Formula, Theory, Remark, Ideal work of separation [J m⁻²]
cubic ScB12(111) with a hexagonal TaS2(0001) overlayer, ML-r2SCAN+rVV10, this method failed a lab check, 1.37
trigonal CaMg2Bi2(0001) with a trigonal Ta2C(0001) overlayer, ML-r2SCAN+rVV10, this method failed a lab check, 2.06
"Fe2P-type Pd2Si(10-10) with a hexagonal Ru(10-10) overlayer, fit 4", ML-r2SCAN+rVV10, this method failed a lab check, 4.26
Fd-3m Ge(111) on P63/mmc MoSe2(0001), ML-r2SCAN+rVV10, this method failed a lab check, 0.51
rhombohedral AlF3(01-12) with an α-CaF2(111) overlayer, ML-r2SCAN+rVV10, this method failed a lab check, 0.97
cubic MgTe2(110) with a tetragonal Zr2Ni(101) overlayer, ML-r2SCAN+rVV10, this method failed a lab check, 2.70
monoclinic Pb2O3(100) with a B1 LiF(100) overlayer, ML-r2SCAN+rVV10, this method failed a lab check, 0.30
"β-TeO3(01-12) with a hexagonal CdSe(0001)A overlayer, fit 4", ML-r2SCAN+rVV10, this method failed a lab check, 1.64
TiO2(112) [I41/amd] with a hexagonal Pm(0001) overlayer, ML-r2SCAN+rVV10, this method failed a lab check, 2.53
trigonal SrMg2Bi2(0001) with a tetragonal Nb5Si3(100) overlayer, ML-r2SCAN+rVV10, this method failed a lab check, 2.02
rhombohedral NaHoS2(10-14) with a cubic YPt3(100) overlayer, ML-r2SCAN+rVV10, this method failed a lab check, 1.77
tetragonal CdSnP2(101) with a cubic YZn(110) overlayer, ML-r2SCAN+rVV10, this method failed a lab check, 2.08